# Machine-learning estimates for materials that may not exist (not first-principles results)

[ML-r2SCAN+U] Au2 Co1 Fe1 O4 (C2, no. 5): C11 = 223 GPa
[ML-r2SCAN+rVV10] C1 S3 Te3 Y8 (R-3m, no. 166): C11 = 136 GPa
[ML-r²SCAN] Tl2Pt(NO2)4Cl2 (P21/c): C11 = 29 GPa
[ML-r2SCAN+rVV10] Hf1 Mo2 N2 Te4 (R3m, no. 160): C11 = 159 GPa
[ML-r²SCAN] Mo1 Pd2 Zn5 (I4/mmm, no. 139): C11 = 217 GPa
[ML-r²SCAN] Ho6 S14 Se2 Sn3 Th1 (P2_1, no. 4): C11 = 112 GPa
[ML-r²SCAN] Ca1 Ir2 Sc1 Ti1 (I-4m2, no. 119): C11 = 162 GPa
[ML-r²SCAN] Ga1 Sn1 Y1 (Cmcm, no. 63): C11 = 118 GPa
[ML-r2SCAN+U] Ga1 Ge1 La2 O6 (P2_1/c, no. 14): C11 = 267 GPa
[ML-r²SCAN] Au1 Si3 V4 (P4/mmm, no. 123): C11 = 252 GPa
[ML-r²SCAN] LiMgPtSb (F-43m): C11 = 110 GPa
[ML-r²SCAN] H1 O2 Tl1 (P2_13, no. 198): C11 = 153 GPa
[ML-r²SCAN] Ag1 Al3 La2 N4 (P-4m2, no. 115): C11 = 225 GPa
[ML-r²SCAN] Ac2 Si6 Y1 (P6/mmm, no. 191): C11 = 111 GPa
[ML-r²SCAN] K1 P2 S6 Sm1 (P2_1, no. 4): C11 = 46 GPa
[ML-r²SCAN] Dy2 Ge2 Mg1 (P4/mbm, no. 127): C11 = 143 GPa